Q: What does ML-HSE give for ScGdS3 (Pnma)?
A: The optical index n is 2.61.

Q: What does ML-r²SCAN give for Ba3Ge2B6O16 (P-1)?
A: The ionic dielectric constant ε_ion is 6.0.